Estimates for ideal, clean interfaces

compound & theory & remark & work of separation [J/m²] \\
\hline
fcc Ac(100)/fcc Pt(110) stack & surrogate r2SCAN+rVV10 & - & 4.75 \\
α-Ta(110)/antiperovskite K$_{3}$OI(100) stack & surrogate r2SCAN+rVV10 & this method failed a lab check: work of separation & 1.85 \\
hexagonal Sc$_{2}$O$_{2}$S(0001)/tetragonal Ba$_{2}$PbO$_{4}$(001) stack & surrogate r2SCAN+rVV10 & - & 1.02 \\
Pm-3m YZn(110) on Cmcm YGe3(010) & surrogate r2SCAN+rVV10 & - & 2.72 \\
cubic ZrB$_{12}$(100)/cubic HfW$_{2}$(110) stack & surrogate r2SCAN+rVV10 & - & 5.76 \\
P6/mmm LaGa2(0001) on P6/mmm AlB2(0001) & surrogate r2SCAN+rVV10 & - & 3.09 \\
ferroelectric orthorhombic HfO$_{2}$(100)/tetragonal Ba$_{4}$As$_{2}$O(001) stack & surrogate r2SCAN+rVV10 & - & 1.13 \\
α-V$_{3}$S(110)/tetragonal YSi$_{2}$(101) stack & surrogate r2SCAN+rVV10 & - & 2.41 \\